- orthorhombic LaInO3(100) on top of tetragonal CuInS2(110): ML-r2SCAN+rVV10 with HSE06 band edges Ev(LaInO3) - Ev(CuInS2) -1.9 eV
- ZnAl4MgSe8O24 (C2/c): ML-r²SCAN predicted bandgap 4.5 eV